Ti2CaGeTe6 (space group R3m, no. 160) was studied in ML-r²SCAN, where its shear modulus G equals 14 GPa.
SnRb4GeTe6 (space group P1, no. 1) was studied in ML-r2SCAN+rVV10, where its shear modulus G equals 5 GPa.
MoSeO6 (space group P-1, no. 2) was studied in ML-r2SCAN+U, where its shear modulus G equals 56 GPa.
Within ML-r²SCAN, Al4Sn5Na2Sb8 (space group P1, no. 1) is found to have a shear modulus G of 20 GPa.
In31Si7Ge2 (space group Cm) was studied in ML-r²SCAN, where its shear modulus G equals 14 GPa.
Within ML-r²SCAN, In3GdS6 (space group P21/m, no. 11) is found to have a shear modulus G of 29 GPa.
Ba2Cs6SeBr4O2 (space group I-42m, no. 121) was studied in ML-r2SCAN+rVV10, where its shear modulus G equals 8 GPa.
Within ML-r2SCAN+rVV10, Th2CaSrSb5 (space group Cmmm, no. 65) is found to have a shear modulus G of 28 GPa.
FeSeO3·Hg2O (space group P21/c) was studied in ML-r2SCAN+U+rVV10, where its shear modulus G equals 15 GPa.
Within ML-r²SCAN, WMnAs4 (space group C2/m, no. 12) is found to have a shear modulus G of 72 GPa.
Within ML-r²SCAN, Li2VSn3Te3Mo (space group C2, no. 5) is found to have a shear modulus G of 23 GPa.
Within ML-r²SCAN, SrAl2ThO6 (space group Fm-3m) is found to have a shear modulus G of 139 GPa.
Within ML-r²SCAN, Pd7In8 (space group Pm-3m) is found to have a shear modulus G of 33 GPa.
Ga4RaSe7 (space group P31, no. 144) was studied in ML-r²SCAN, where its shear modulus G equals 18 GPa.
Within ML-r²SCAN, AlMn2Si (space group I4/mmm, no. 139) is found to have a shear modulus G of 80 GPa.
Au4Fe7Al10Mn14Ca (space group Imm2, no. 44) was studied in ML-r²SCAN, where its shear modulus G equals 60 GPa.